Estimated by a model fitted to DFT

estimated HSE06 predicts that In on Hf's site next to Ta on Hf's site in HfO2 (Pca21) has a binding energy (positive if bound) for In_{Hf}^{1-} + Ta_{Hf}^{0} ⇌ (In_{Hf}-Ta_{Hf})^{1-} of 0.08 eV.
surrogate HSE06 gives a vacancy of O next to interstitial K in monoclinic ZrO2 (P21/c) (remark: shallow levels aren't counted) a (0/1+) thermodynamic transition level above the valence band edge of 4.61 eV.
ML-estimated HSE06 predicts that C_{Al}-Cu_{i} in corundum (aluminum oxide) has a binding energy (positive if bound) for Fermi energy at mid-gap of 1.25 eV.
ML-estimated HSE06 predicts that Fe on Ga's site next to interstitial Ni in wurtzite GaN (P63mc) (remark: shallow levels aren't counted) has a (0/1+) thermodynamic transition level above the valence band edge of 1.84 eV.
estimated HSE06 predicts that Sb_{C}-Sb_{C} in 4H-silicon carbide (remark: shallow levels aren't counted) has a (1+/2+) thermodynamic transition level below the conduction band edge of 0.16 eV.
estimated HSE06 predicts that Ti_{Al}-Li_{i} in aluminum nitride (AlN) has a binding energy (positive if bound) for Ti_{Al}^{1+} + Li_{i}^{1+} ⇌ (Ti_{Al}-Li_{i})^{2+} of -0.47 eV.
surrogate HSE06 gives Ca_{Si}-H_{i} in α-quartz silicon dioxide a binding energy (positive if bound) for neutral pair from neutral constituents of 6.07 eV.
ML-r2SCAN gives P-vacancy-assisted migration of P-site Cl in indium(III) phosphide (InP) (singly positive) a migration barrier of 2.16 eV.
ML-estimated HSE06 gives N at an interstitial site neighboring vanadium at an interstitial site in silicon (Si) (remark: shallow levels aren't counted) a (0/1+) thermodynamic transition level above the valence band edge of 0.7 eV.